{"formula": "InSi4P", "sg": "C2", "xc": "ML-HSE06 with spin-orbit coupling where it matters", "m_e* [m_0]": 0.3}
{"formula": "Ag1 Rb1 Se2 Zn1", "sg": "P-1", "xc": "ML-r2SCAN+rVV10", "m_e* [m_0]": 0.24}
{"formula": "Ca3C3Se", "sg": "P3m1", "xc": "ML-r2SCAN", "m_e* [m_0]": 1.1}
{"formula": "Cd5 Cl18 Cs6 K2", "sg": "I4/mmm", "xc": "ML-r2SCAN+rVV10", "m_e* [m_0]": 0.5}
{"formula": "HfTa4FeCoSnO16", "sg": "Cmmm", "xc": "ML-r2SCAN+U", "m_e* [m_0]": 4}
{"formula": "H31C25", "sg": "P-62c", "xc": "ML-r2SCAN+rVV10", "m_e* [m_0]": 5}
{"formula": "Li2SnSe3·7H2O", "sg": "P-1", "xc": "ML-r2SCAN+rVV10", "m_e* [m_0]": 0.6}
{"formula": "Na3 Rb1 Se42 Te14 Y20", "sg": "P1", "xc": "ML-r2SCAN+rVV10", "m_e* [m_0]": 0.4}
{"formula": "AgSi3BO8", "sg": "P-1", "xc": "ML-r2SCAN", "m_e* [m_0]": 0.6}
{"formula": "Ag1 Al1 S4 Si1", "sg": "I-4", "xc": "ML-r2SCAN", "m_e* [m_0]": 0.5}
{"formula": "Bi3 Cl4 Nd1 O4", "sg": "Amm2", "xc": "ML-r2SCAN+rVV10", "m_e* [m_0]": 0.4}
{"formula": "Ba3 Np2 O9 Sc1", "sg": "Cm", "xc": "ML-r2SCAN", "m_e* [m_0]": 16}
{"formula": "As1 Cl2 Cs5 Se4", "sg": "Amm2", "xc": "ML-r2SCAN+rVV10", "m_e* [m_0]": 1.4}
{"formula": "B9 H12 N4 S1", "sg": "P-1", "xc": "ML-r2SCAN+rVV10", "m_e* [m_0]": 5}
{"formula": "Bi1 Cs3 F6", "sg": "P2_1/c", "xc": "ML-r2SCAN", "m_e* [m_0]": 2.1}
{"formula": "Ag1 Cl6 Na1 Pu1", "sg": "P-31c", "xc": "ML-r2SCAN+U+rVV10", "m_e* [m_0]": 25}
{"formula": "C10H8N2O3S", "sg": "P-1", "xc": "ML-r2SCAN+rVV10", "m_e* [m_0]": 7}
{"formula": "Ba1 Cs1 H13 K6 Zn2", "sg": "I4/mcm", "xc": "ML-r2SCAN", "m_e* [m_0]": 0.8}
{"formula": "O28 Tc3 Ti5 Y8", "sg": "R-3m", "xc": "ML-r2SCAN+U", "m_e* [m_0]": 3}
{"formula": "Rb5IBr4", "sg": "I4/mmm", "xc": "ML-r2SCAN+rVV10", "m_e* [m_0]": 0.4}
{"formula": "lead arsenite (PbAs2O4)", "sg": "P2_1/c", "xc": "ML-r2SCAN", "m_e* [m_0]": 1.1}
{"formula": "H6 Ir1 Sc1", "sg": "R-3m", "xc": "ML-r2SCAN", "m_e* [m_0]": 0.6}
{"formula": "antimony trisulfide (Sb2S3)", "sg": "P-3m1", "xc": "ML-r2SCAN", "m_e* [m_0]": 0.26}
{"formula": "Cd1 Fe1 Mo2 O8 Se1", "sg": "P-6m2", "xc": "ML-r2SCAN", "m_e* [m_0]": 5}
{"formula": "Rb2LiLaAl3F15", "sg": "R-3m", "xc": "ML-r2SCAN", "m_e* [m_0]": 36}
{"formula": "CaNp2O7", "sg": "P21/m", "xc": "ML-r2SCAN+U", "m_e* [m_0]": 4}
{"formula": "post-spinel CdRh2O4", "xc": "ML-r2SCAN", "m_e* [m_0]": 0.8}
{"formula": "Ba2NaLiGd2Se3S3", "sg": "C2/m", "xc": "ML-r2SCAN", "m_e* [m_0]": 0.6}
{"formula": "Ag1 Cr1 Cu1 F6", "sg": "C2/c", "xc": "ML-r2SCAN+U", "m_e* [m_0]": 22}
{"formula": "B2 La1 O6 Y1", "sg": "P1", "xc": "ML-r2SCAN", "m_e* [m_0]": 10}
{"formula": "K2Li2CeO4", "sg": "C2/m", "xc": "ML-r2SCAN", "m_e* [m_0]": 40}
{"formula": "As14 Ga3 Na2 Si1", "sg": "Pca2_1", "xc": "ML-r2SCAN", "m_e* [m_0]": 0.6}